README: all listed values are machine-learned estimates of what the stated method would give and should not be cited as calculations or measurements. Some random noise has been added.

In estimated r2SCAN, the relaxed interfacial work of separation associated with the Nb(110)/baddeleyite-type HfO2(-111) junction incorporating B at a coverage of 1/4 ML (remark: not checked against measurements) is 1.51 J/m².
When In(101) bonded to ZnO(10-10) with N impurities at 2.6e14 cm⁻² in between (remark: not checked against measurements) is treated with estimated r2SCAN, the work of separation (relaxed separated slabs minus the joined interface, per unit area, with the impurity on its preferred side) is 1.16 J/m².
The entry for Au(111) deposited over C impurities at 8.0e14 cm⁻² on Co-terminated CoSi(111) (remark: not checked against measurements) records the estimated r2SCAN work of separation (relaxed, with the impurity staying on whichever surface gives the lower energy) as about 0.7 J/m².
Estimated r2SCAN+rVV10 predicts the relaxed interfacial work of separation for an overlayer of Ag(001) on Ta-terminated Ta2AlC(0001) with 3.1 N atoms per square nanometre at the buried interface (remark: this method has passed no lab check, and failed one on pairs that react) to be 2.40 J/m².
The estimated r2SCAN data give the relaxed separation work for the W(110)/YF3(001) stack with 13.8 atoms of F per square nanometre between the layers (remark: not checked against measurements) as 0.3 J/m².
Checked the estimated r2SCAN separation energy per unit area (after relaxation, impurity kept on the side that minimizes the energy) for the Rh(111)/KTaO3(110) junction incorporating 8.9 atoms/nm² of H (remark: not checked against measurements) and got about 0.3 J/m².
For the relaxed work of separation (impurity left on the energetically preferred surface) for a layer of Ir(111) on a substrate of KCl(001) with 1/3 ML of C sandwiched between them (remark: this method failed a lab check: a work of adhesion's change between two substrates), the estimated r2SCAN+rVV10 value is about 0.5 J/m².
The relaxed separation work (lower of the values for leaving the impurity on the film or on the substrate) that estimated r2SCAN+rVV10 assigns to Pd(111) on C-terminated WC(0001) with B at a coverage of 0.46 ML trapped beneath the film (remark: this method has passed no lab check, and failed one on pairs that react) is 2.3 J/m².
